Rough figures, taken from calculations and perturbed at random

With approximate HSE06, we obtain for a substitutional In impurity at the Hf site next to a substitutional Ba impurity at the Hf site in monoclinic HfO2 (remark: the host may rearrange around Ba_Hf–In_Hf(0); the host may rearrange around Ba_Hf–In_Hf(-1)) a (-/0) CTL above the VBM of 0.73 eV.